Neural-network predictions for possibly hypothetical materials (not first-principles results).

| Compound | Symmetry | Method | m_e* along c [mₑ] |
|---|---|---|---|
| Cs₂KMg₂F₇ | No. 139 | ML-r2SCAN | 0.55 |
| CsRbPaBr₃Cl₃ | No. 149 | ML-r2SCAN | 18.2 |
| C₁₄H₁₀CuN₆O₄ | No. 9 | ML-r²SCAN+rVV10 | 14.9 |
| BaNa₂ZrS₄ | No. 7 | ML-r2SCAN | 1.33 |
| YIn₇Sn₂Te₁₄ | No. 9 | ML-r²SCAN+rVV10 | 0.71 |
| Cs₃Mn₅AgO₈F₆ | No. 107 | ML-r²SCAN+U | 9.6 |
| NH₄MnO₄ | No. 8 | ML-r²SCAN+rVV10 | 3.2 |
| Al₃Tl₃GaBi₂Sb₉ | No. 11 | ML-r²SCAN+rVV10 | 0.38 |
| CsLiHgS₂ | No. 119 | ML-r²SCAN+rVV10 | 0.30 |
| FrMnP | No. 129 | ML-r²SCAN+rVV10 | 0.94 |
| PuNF | Imm2 | ML-r²SCAN+rVV10 | 11.5 |
| In₂GeS₄ | No. 66 | ML-r2SCAN | 0.46 |
| Pa₂Ti₃Pb₃O₁₅ | No. 16 | ML-r2SCAN | 4.5 |
| Nd₁₆C₂O₂₃ | No. 1 | ML-r2SCAN | 2.12 |
| BaCa₃In₈S₁₆ | No. 65 | ML-r2SCAN | 0.204 |
| In2Sn2S5 | C2/m | ML-r²SCAN+rVV10 | 0.41 |
| NiIn₂GeO₆ | No. 146 | ML-r²SCAN+U | 0.255 |
| CdRhNpO₆ | No. 163 | ML-r2SCAN | 19.6 |
| ZrCuScSe3 | Cmcm | ML-r2SCAN | 1.22 |
| Tl₃LaPu₂Te₆ | No. 12 | ML-r²SCAN+rVV10 | 17.5 |
| SrCa₂Sn₂O₇ | No. 139 | ML-r2SCAN | 0.49 |
| Yb₃EuTaI₉O₃₁ | No. 88 | ML-r2SCAN | 26.1 |
| C₁₅Li₂₄Cl₂HgN₂₄O₈ | No. 146 | ML-r²SCAN+rVV10 | 2.65 |
| NaBa3NbO6 | R-3c | ML-r2SCAN | 0.97 |
| BaSr₂MoN₄ | No. 31 | ML-r2SCAN | 1.15 |
| FrNb(PO₄)₂ | No. 12 | ML-r2SCAN | 4.3 |
| MgAl₂O(BO₃)₂ | No. 167 | ML-r2SCAN | 0.52 |
| MgCa₂SbN | No. 123 | ML-r2SCAN | 0.215 |
| BaMoF₆ | No. 12 | ML-r²SCAN+U | 11.6 |
| SrLaMnO₄ | No. 62 | ML-r²SCAN+U | 7.5 |
| K4MnBr6 | R-3c | ML-r²SCAN+U+rVV10 | 0.41 |
| Ag3SbS3 | P21/c | ML-r2SCAN | 0.62 |